Estimated by a model fitted to DFT

| Crystal | Method | Remark | Work of separation [J m⁻²] |
|---|---|---|---|
| antifluorite K₂S(110) on an orthorhombic NaAlF₄(010) substrate | ML-predicted r2SCAN+rVV10 | - | 0.5 |
| hexagonal Zr₅Al₃C(10-10) on a δ-UO₃(110) substrate | ML-predicted r2SCAN+rVV10 | this method failed a lab check: work of separation | 2.6 |
| hexagonal MnAs(10-10) on a TiO₂(112) [I4₁/amd] substrate | ML-predicted r2SCAN+rVV10 | this method failed a lab check: work of separation | 0.8 |
| Au(001)/NaF(110) | ML-predicted r2SCAN+rVV10 | this method failed a lab check: a work of adhesion's change between two substrates | 0.5 |
| orthorhombic IrSi(011) on a cubic TmMg(100) substrate | ML-predicted r2SCAN+rVV10 | - | 3.7 |
| cubic YH₂(110) on an orthorhombic FeAl₆(100) substrate | ML-predicted r2SCAN+rVV10 | - | 1.9 |
| Pnna BiTaO4(010) on Fd-3m MgAl2O4(111) | ML-predicted r2SCAN+rVV10 | - | 2.4 |
| Fm-3m Pt(111) on Pm-3m MgPd(100) | ML-predicted r2SCAN+rVV10 | - | 3.7 |
| P-6m2 TaN(10-10) on P63/mmc NiSb(10-11) | ML-predicted r2SCAN+rVV10 | - | 1.7 |
| rhombohedral PtTe(0001) on a fcc Al(110) substrate | ML-predicted r2SCAN+rVV10 | - | 0.9 |
| tetragonal BaWO₄(001) on a PbFCl-type LaSF(001) substrate | ML-predicted r2SCAN+rVV10 | - | 1.1 |
| CuZn(110)/Sc₂O₃(110) | ML-predicted r2SCAN+rVV10 | this method failed a lab check: a work of adhesion's change between two substrates | 0.9 |
| bcc Na(110) on a monoclinic CuAl(001) substrate | ML-predicted r2SCAN+rVV10 | - | 1.4 |
| Pnma Ru2Si(001) on Fd-3m Ge(100) | ML-predicted r2SCAN+rVV10 | this method failed a lab check: work of separation | 3.4 |
| hexagonal NiSb(10-11) on a monoclinic Al₂O₃(100) substrate | ML-predicted r2SCAN+rVV10 | this method failed a lab check: work of separation | 0.8 |
| Pm-3m TmAu(110) on Fm-3m AgBr(111) | ML-predicted r2SCAN+rVV10 | this method failed a lab check: work of separation | 1.8 |
| fcc Cu(100) on a cubic Pd₁₆S₇(110) substrate | ML-predicted r2SCAN+rVV10 | - | 3 |
| cubic V₃Ge(100) on a monoclinic Nb₂Se₃(10-1) substrate | ML-predicted r2SCAN+rVV10 | - | 2 |
| NiAl(110)/NaTaO₃(120) | ML-predicted r2SCAN+rVV10 | this method failed a lab check: a work of adhesion's change between two substrates | 0.8 |
| P63/mmc ScAl3C3(10-10) on Fd-3m Si(111) | ML-predicted r2SCAN+rVV10 | - | 1.5 |
| hexagonal Pt₂B(0001) on a Mn5Si3-type Y₅Si₃(0001) substrate | ML-predicted r2SCAN+rVV10 | - | 3 |
| hexagonal Ta₂AlC(0001) on a monoclinic Zn₂V₂O₇(110) substrate | ML-predicted r2SCAN+rVV10 | this method failed a lab check: work of separation | 3 |
| α-Ti₃AlC₂(0001) on a hexagonal Sc₅Ge₃(0001) substrate | ML-predicted r2SCAN+rVV10 | - | 3.4 |
| Pm-3m Ni3Ge(110) on Im-3m Nb(100) | ML-predicted r2SCAN+rVV10 | - | 4.9 |
| Cd(0001)/C54-type TiSi₂(010) | ML-predicted r2SCAN+rVV10 | this method has passed no lab check, and failed one on pairs that react | 1.4 |
| Pm-3m NbIr3(111) on Fm-3m Co2FeSi(110) | ML-predicted r2SCAN+rVV10 | - | 4.8 |
| tetragonal LiOH(001) on an orthorhombic FeP₂(001) substrate | ML-predicted r2SCAN+rVV10 | - | 0.5 |